Tc in an hcp Co matrix (T = 600 K); ML-r2SCAN; Gibbs free energy of grain boundary segregation: -0.22 eV
Mg impurity in Cu at T = 650 K; ML-r2SCAN; Gibbs free energy of grain boundary segregation: -0.46 eV
Ba impurity in Al at T = 550 K; ML-r2SCAN; Gibbs free energy of grain boundary segregation: -2.25 eV
Be impurity in Cu at T = 700 K; ML-r2SCAN; Gibbs free energy of grain boundary segregation: -0.40 eV
Pd impurity in Al at T = 500 K; ML-r2SCAN; Gibbs free energy of grain boundary segregation: -0.38 eV
Tl impurity in Ta at T = 450 K; ML-r2SCAN; Gibbs free energy of grain boundary segregation: -0.55 eV
B impurity in Pd at T = 400 K; ML-r2SCAN; Gibbs free energy of grain boundary segregation: -0.41 eV
La impurity in Ti at T = 850 K; ML-r2SCAN; Gibbs free energy of grain boundary segregation: -0.41 eV
In impurity in Co at T = 450 K; ML-r2SCAN; Gibbs free energy of grain boundary segregation: -0.68 eV
Ga impurity in Ag at T = 800 K; ML-r2SCAN; Gibbs free energy of grain boundary segregation: -0.19 eV
Sc impurity in Cu at T = 750 K; ML-r2SCAN; Gibbs free energy of grain boundary segregation: -0.79 eV
O impurity in Ag at T = 600 K; ML-r2SCAN; Gibbs free energy of grain boundary segregation: -0.36 eV
Sr impurity in Ir at T = 400 K; ML-r2SCAN; Gibbs free energy of grain boundary segregation: -2.28 eV
Li impurity in Cu at T = 600 K; ML-r2SCAN; Gibbs free energy of grain boundary segregation: -0.24 eV
Tc impurity in Ni at T = 600 K; ML-r2SCAN; Gibbs free energy of grain boundary segregation: -0.22 eV
Si in an hcp Co matrix (T = 500 K); ML-r2SCAN; Gibbs free energy of grain boundary segregation: -0.27 eV